Q: What does ML-r2SCAN+rVV10 with HSE06 band edges give for the ZrSiSe–SnSe monolayer interface (remark: this method failed a lab check)?
A: The n-type SBH is 1.4 eV.

Q: What does ML-DFT (r2SCAN) give for cubic GaAuFeRu [F-43m]?
A: The estimated band gap is 0.0 eV.

Q: What does ML-r2SCAN+rVV10 give for rhombohedral LiRhO2(10-14) grown on cubic Li2S(110) (remark: this method failed a lab check)?
A: The ideal work of separation is 1.1 J/m^2.

Task: estimate the ML-r2SCAN+rVV10 result for L12 HfIr3(110) grown on β-W(100) (remark: this method failed a lab check).
Answer: ideal work of separation 6.5 J/m^2

Q: What does ML-r2SCAN+rVV10 give for Nb81In16As3 amorphous alloy (remark: a learned potential made the glass)?
A: The formation energy E_f is 0.1 eV/atom.

Q: What does ML-r2SCAN+rVV10 with HSE06 band edges give for the Pt(110)–InSe monolayer interface (remark: this method failed a lab check)?
A: The n-type SBH is 0.6 eV.

Q: What does ML-r2SCAN+rVV10 on a learned potential's paths give for S_i migration in hexagonal ordered Th3Si0.75Sn0.25S8 [P63/mmc] (path: the easiest)?
A: The migration barrier Em is 0.7 eV.

Task: estimate the ML-DFT (r2SCAN) result for the hexagonal Ni3Ag2Y (20-21) surface [P6/mmm].
Answer: electron work function 4.0 eV

Task: estimate the ML-r2SCAN with HSE06 band edges result for a Sb_Ge center in olivine-type Mg2GeSe4 (remark: further charges may be stable).
Answer: (0/-1) acceptor level above the valence band 1.8 eV

Task: estimate the ML-hybrid DFT (HSE06) result for a-Ge27Sb38S35 (remark: a learned potential made the glass).
Answer: estimated Eg (without band tails) 1.5 eV

Q: What does ML-DFT (r2SCAN) give for a film of PtSn2 on AlGaSb2(001)?
A: The specific interface energy γi is 0.5 J/m^2.

Task: estimate the ML-DFT (r2SCAN) result for tetragonal GaPt5V [P4/mmm].
Answer: estimated band gap 0.0 eV

Q: What does ML-r2SCAN+rVV10 give for a film of Pb(111) on Si-ended RuSi(111) (remark: this method failed a lab check)?
A: The ideal work of separation is 1.5 J/m^2.

Task: estimate the ML-r2SCAN with HSE06 band edges result for YCu2 on β-Ga2O3(010) (remark: this method failed a lab check).
Answer: n-type SBH 0.2 eV

Q: What does an ML model of a learned potential give for amorphous Ta69Sc19S12 oxide?
A: The mass per unit volume is 5.8 g/cm3.

Q: What does ML-r2SCAN on a learned potential's paths give for migration of the Cu vacancy in trigonal CuB24N24 [P-31m] (ion charge: 2, path: the easiest)?
A: The migration barrier Em is 2.3 eV.

Task: estimate the ML-DFT (r2SCAN) result for tetragonal Ir4Sr2GeSb3 [P-4m2].
Answer: estimated band gap 0.0 eV

Task: estimate the ML-DFT (PBEsol) result for orthorhombic AlRu8TiZr7As7 [Pbcm].
Answer: formation energy -0.9 eV/atom

Q: What does ML-DFT (r2SCAN) give for niobium dissolved at low concentration in face-centered cubic silver?
A: The enthalpy of dissolution of the solute from its elemental form is 1.8 eV.

Task: estimate the ML-r2SCAN+rVV10, quasi-harmonic to first order result for orthorhombic TcDyB2 [Pnma].
Answer: r²SCAN orientation-averaged coefficient of linear thermal expansion at 300 K 6 ppm/K

Task: estimate the ML-r2SCAN+rVV10 with HSE06 band edges result for a film of Au(111) on Ca-ended CaSnO3(010).
Answer: n-type SBH 1.6 eV

Q: What does ML-HSE06 + spin-orbit coupling give for an In0.4375Al0.5625As0.75P0.25/InP heterostructure on In0.875Al0.125As(001) (remark: this method failed a lab check)?
A: The Ec(second layer) - Ec(first layer) is -0.4 eV.

Task: estimate the ML-DFT (PBEsol) result for the rhombohedral Fe4GaZrTb2Si3 (02-21) surface [R-3m].
Answer: surface formation energy 1.9 J/m^2

Task: estimate the ML-DFT (r2SCAN) result for rhombohedral LaSi6SO9F7 [R-3m].
Answer: effective mass of electrons 6 m_e